Estimates, from a fitted model

ML-estimated room-temperature thermal conductivity [W/(m K)]
LiY$_{0.8}$Lu$_{0.2}$F$_4$ is 4.51
CsAg7Se4 is 0.208
Ba$_4$KErO$_6$ is 1.17
Ca$_3$Zr$_2$S$_7$ is 1.73
HfMgSn is 16.1
Al4Se3 is 2.00
BeIn$_{1.982}$Cu$_{0.018}$O$_4$ is 10.3
Cd2Ge0.9Si0.1 is 4.00
tetragonal NbRhS$_4$ [No. 136] is 9.2
Cu$_4$SnN$_{10}$ is 5.01
rhombohedral ZnAgCl$_3$ [No. 167] is 0.501
BeBiTe is 3.94
Bi$_2$Ir$_2$S$_7$ is 3.28
Tl$_3$AgSe$_2$ is 0.346
Zr$_{1.12}$Ir$_{0.98}$Sb$_{0.27}$Zn$_{0.63}$ is 7.2
TmVGa$_2$ is 12.2
Zr0.95Mn0.05RhSb is 9.5
Zn$_{0.76}$Be$_{0.24}$Se is 5.7
RbAlS$_2$ is 1.66
SrMg$_2$Bi$_2$ is 3.82
P3Ru is 22.5
Sr3ZrRu2O9 is 2.25
Pr2Yb2Tb2Si6O21 is 3.25
Ba3SbIrO6 is 1.17